Learned estimates of DFT results (not simulated directly):

With ML-DFT-r2SCAN, we obtain for the interface between largely disordered Tl and a-HfO$_{2}$, with 2 O/nm² at the interface (remark: a learned potential made the glass; this method failed a lab check) an effective workfunction Φ$_{eff}$ of 4.65 eV.
With ML-DFT-r2SCAN, we obtain for a-SiO$_{2}$/a-HfO$_{2}$ (oxide layer: 75% Gd + 25% Sc) (remark: a learned potential made the glass; this method failed a lab check; the HfO2 is largely crystalline) a threshold voltage shift of -0.380 V.
With ML-r2SCAN+rVV10 with HSE06 band edges, we obtain for Pmn21 WTe2(001) on Fm-3m Na2S(110) (remark: this method failed a lab check) a Schottky barrier height for electrons of 2.31 eV.
With ML-r2SCAN+rVV10 with HSE06 band edges, we obtain for an YGa$_{2}$(10$\bar{1}$1) [P6/mmm] contact on BiPO$_{4}$(0001) [P3$_{1}$21] (remark: this method failed a lab check) a Schottky barrier height for electrons of 1.76 eV.
Calculations on LiPd3Si2 in I4/mmm with ML-DFT-r2SCAN yield an estimated band-gap energy of 0.00 eV.
With ML-DFT-r2SCAN, we obtain for trigonal Co$_{8}$Al$_{7}$ in P$\bar{3}$m1, no. 164 a G of 119 GPa.
With ML-DFT-HSE06, we obtain for rhombohedral CsGdSe$_{2}$ (0001) in R$\bar{3}$m, no. 166 (from the bulk band edges) a valence band maximum below the vacuum level of 2.02 eV.
Calculations on tetragonal TaSi$_{4}$B$_{6}$Pt$_{16}$ in P4/mmm, no. 123 with ML-r2SCANh yield an E$_{f}$ of -0.39 eV atom⁻¹.
With ML-GW (G0W0@r2SCAN), we obtain for ZnAl2SiAs4 in P-42m an estimated band-gap energy of 1.57 eV.
Calculations on hexagonal UCu$_{4}$Si$_{2}$ in P6$_{3}$/mmc, no. 194 with ML-DFT-r2SCAN yield a bare plasma frequency ω$_{pl}$ of 2.78 eV.
Calculations on the In(101)/Ga-terminated Ti$_{2}$GaC(0001) interface with ML-r2SCAN+rVV10 (remark: this method failed a lab check) yield a work of separation (WoS) of 1.55 J m⁻².
With ML-r2SCAN+rVV10 with HSE06 band edges, we obtain for a NbIr$_{3}$(100) [Pm$\bar{3}$m] contact on Ag$_{2}$BaS$_{2}$(10$\bar{1}$1) [P$\bar{3}$m1], lattice match 2 (remark: this method failed a lab check) a Schottky barrier height for electrons of 0.02 eV.
Calculations on AlTaO$_{x}$N$_{y}$ glass (Al:Ta = 80:20, O:N = 86:14) with ML-DFT-r2SCAN (remark: a learned potential made the glass) yield a formation energy of -2.77 eV atom⁻¹.
Calculations on the (20-1) surface of Mg2Ti5N7 in C2/m with ML-RPBE yield a N adsorption energy (RPBE) of 1.25 eV.
Calculations on the LaScO$_{3}$–Pb$_{0.5}$Sr$_{0.5}$HfO$_{3}$ heterointerface, pseudomorphic on KNbO$_{3}$(001) with an ML model of a dielectric-dependent hybrid + SOC (remark: this method failed a lab check) yield a hole barrier from LaScO$_{3}$ into Sr$_{0.5}$Pb$_{0.5}$HfO$_{3}$ of -0.69 eV.
Calculations on orthorhombic ZnFeMnO(PO$_{4}$)$_{2}$ in Pnma, no. 62 with ML-r2SCAN+U yield a hole effective mass of 3.5 m_e.
Calculations on monoclinic Sr$_{2}$BaAl$_{2}$P$_{4}$ in C2/m, no. 12 with ML-DFT-r2SCAN yield a hole effective mass of 0.69 m_e.
With ML-DFT-r2SCAN, we obtain for amorphous SiO2/HfO2 with an oxide layer of 50% Li and 50% Ce (remark: a learned potential made the glass; this method failed a lab check; the HfO2 is largely crystalline) a threshold voltage shift of -0.724 V.
Calculations on amorphous Ge36Ga33Sn19Zn12 oxide with ML-r2SCAN+rVV10 (remark: a learned potential made the glass) yield a gravimetric density of 5.19 g/cm3.
Calculations on Hf3Y on amorphous SiO2 with ML-DFT-r2SCAN (remark: a learned potential made the glass; this method failed a lab check) yield an effective workfunction Φ$_{eff}$ of 3.34 eV.
With ML-DFT-r2SCAN, we obtain for Ca2Al3ZnSnPd6 in P4/mmm a bare plasma frequency ω$_{pl}$ of 5.33 eV.
With ML-r2SCAN+rVV10, we obtain for monoclinic La$_{4}$BiTe$_{7}$ (101) in Cm, no. 8 a surface energy γ of 0.55 J m⁻².
Calculations on a H$_{i}$ center in triclinic arsenious sulfide in P$\bar{1}$, no. 2 with ML-DFT-HSE06 (remark: further charges may be stable) yield an E(1+/0) - E$_{VBM}$ of 1.40 eV.
Calculations on cubic WLi$_{2}$Zn (110) in Fm$\bar{3}$m, no. 225 with ML-RPBE yield a Cl adsorption energy (RPBE) of -2.07 eV.